These calculated values have been blurred a little, so none is exact.

The approximate HSE06 result for the E_bind for Al_Si⁰ + V_Si⁰ -> (Al_Si–V_Si)⁰ (positive = bound) of Al on Si's site next to a vacancy of Si in 3C-SiC (F-43m) (remark: Al_Si–v_Si(0) can rearrange into a lower defect; Al_Si–v_Si can rearrange into a lower defect; Al_Si(0) may not be converged; v_Si can rearrange into a lower defect) is -0.11 eV.
System: Hf incorporated on the Zr sublattice neighboring Cl incorporated on the O sublattice (Hf_Zr–Cl_O) in monoclinic ZrO₂; functional: approximate HSE06; transition level ε(+/0) measured down from the CBM: about 0.53 eV.
Question: For Zn incorporated on the In sublattice neighboring N incorporated on the O sublattice (Zn_In–N_O) in bixbyite In₂O₃ (remark: at or just beyond a band edge in HSE06), what is the transition level ε(-/2-) measured from the VBM in approximate HSE06? Answer: 2.3 eV.
Within approximate r2SCAN, the lowest energy found at a separation of 4.61 Å relative to the nearest-neighbor pair (charge state 0) for Nb incorporated on the Mo sublattice neighboring F incorporated on the S sublattice (Nb_Mo–F_S) in molybdenite (MoS₂) (P6₃/mmc, #194) comes to 0.7 eV.
The segregation energy per defect that approximate r2SCAN assigns to a Σ11(332) grain boundary in Ir with P in hole 2 and Cl for its tight atom is about -1.93 eV.
For the O interstitial neighboring B incorporated on the Si sublattice (Oᵢ–B_Si) in β-Si₃N₄ (remark: B_Si–O_i(0) can rearrange into a lower defect; B_Si–O_i can rearrange into a lower defect), the approximate HSE06 E_bind for neutral defects (positive = bound) is about 1.42 eV.
Using approximate HSE06, we find that the migration barrier in the (1 -1 2) plane for interstitial Au (Auᵢ) diffusion in LaAlO₃ (R-3c, #167, rhombohedral, charge state -1) is 0.52 eV.
The transition level ε(+/-) measured from the VBM that approximate HSE06 assigns to Ga on Al's site next to interstitial Cu in alpha-Al2O3 (R-3c) (remark: the host may rearrange around Ga_Al–Cu_i(-1)) is about 6.76 eV.
When gallium replacing silicon at site 1 (surrounded by 3 Ti and 3 Si) in atomic plane 1 of sample 11 of an amorphous Ti₀.₅₀Si₀.₅₀ contact on silicon is treated with approximate r2SCAN (VASP, unrelaxed), the energy of segregation from the bulk is about -1.10 eV.
This section concerns Si on Hf's site next to W on Hf's site in HfZrO4 (Pc, an ordered alloy), whose E_bind for Si_Hf⁰ + W_Hf²⁺ -> (Si_Hf–W_Hf)²⁺ (positive = bound) in approximate HSE06 is 0.68 eV.
According to approximate r2SCAN+rVV10 with HSE06 band edges, the conduction band lineup (film measured from the substrate) for Fd-3m Si(100) on P-4m2 InGaP2(100) [zincblende (110)] equals about 0.36 eV.
